ML estimates for possibly hypothetical materials (not calculations).

## WTeCl6 in Fddd, no. 70
ML-DFT-r2SCAN results
static dielectric constant κ: 8